Properties predicted by machine learning (not calculations):

When Th₂AsTe₂ (P3̄m1, no. 164) is calculated with ML-r2SCAN+rVV10, the interband ε2 (1 eV) is 3.55.
When ScMn₆FeGe₄ (C2, no. 5) is calculated with ML-r²SCAN, the reflectance (633 nm) is 53.2 %.